Estimates for ideal, clean interfaces

According to ML-predicted r2SCAN+rVV10, P63/mmc Co(10-10) on Fd-3m MgIn2S4(100) (remark: this method failed a lab check: work of separation) has a W_sep of 1.67 J/m^2.
At the ML-predicted r2SCAN+rVV10 level, cubic PrCd (110)/cubic germanium (100) (remark: this method failed a lab check: work of separation) shows a W_sep of 2 J/m^2.
According to ML-predicted r2SCAN+rVV10, hexagonal dysprosium (10-10)/rhombohedral RbSmSe2 (10-14) (remark: this method failed a lab check: work of separation) has a W_sep of 1.14 J/m^2.
According to ML-predicted r2SCAN+rVV10, Fm-3m K2O(110) on P-4m2 CdZnTe2(100) [zincblende (110)] has a W_sep of 1 J/m^2.
At the ML-predicted r2SCAN+rVV10 level, cubic iridium (110)/cubic bismuth germanate (110) (remark: this method failed a lab check: work of separation) shows a W_sep of 1.97 J/m^2.
According to ML-predicted r2SCAN+rVV10, tetragonal lanthanum copper oxysulfide (001)/cubic mercuric fluoride (110) has a W_sep of 1.07 J/m^2.
According to ML-predicted r2SCAN+rVV10, C2/m Sc2Si2O7(010) on Fddd RuGa2(001) has a W_sep of 1.12 J/m^2.
At the ML-predicted r2SCAN+rVV10 level, Pt(001) on Ta2O5(111) (B-type pentoxide structure) (remark: this method failed a lab check: a work of adhesion's change between two substrates) shows a W_sep of 1.03 J/m^2.